Estimates, from a fitted model

# ML-estimated average volume per atom [Å³]; ML-estimated compression modulus [GPa]
La4Cu6W9O36 is 13.6 86
CuC3BrClO3 (P21/c) is 18.7 11.1
monoclinic BaMn6O6N2H2 (C2/c) is 11.9 90
Tl2CrH2Cl5O is 22 18.1
KTmSe2 is 28 41.2
AgEu3F10 is 13.6 78
Cs3Co3C12Sb2O15 is 19.5 27.6
orthorhombic CdMn3N (Cmcm) is 12.9 123
Ca2MnNi0.4Ga0.6O5 is 11.8 139
DyBi3 is 29 54
cubic CuSnIn (F-43m) is 21 69
Ga3LaNi2 is 16.9 104
DyMnNi4 is 14.1 138
K7SrY2B15Te30 is 30 16.7
Zn2PbC2SO10 is 12.0 61
H7C5F is 8.9 7.8
ZnBCl5 is 25 10.9
Li3Mg2Ge3 is 18.1 46.2
Ni5As4H22O26 (P-1) is 8.7 53
NdGa1.5Si0.5 is 22 81
Nd3HoTi3Mn3Ge10 is 18.3 102
S0.92Te0.08 is 26 11.1
PrTaPO is 17.2 143
Ba3V6Ga2H6O18 is 11.6 86